Learned estimates of DFT results for possibly hypothetical materials

Sr<sub>6</sub>Rh<sub>2</sub>Ga<sub>12</sub>O<sub>27</sub> (R3, #146) | ML-r2SCAN shifted to the HSE06 gap with spin–orbit coupling | predicted optical absorption onset relative to E<sub>g</sub> 0.347 eV
CsNa<sub>2</sub>SbCl<sub>6</sub> (R3, #146) | ML-r2SCAN+rVV10 shifted to the HSE06 gap | predicted optical absorption onset relative to E<sub>g</sub> 0.029 eV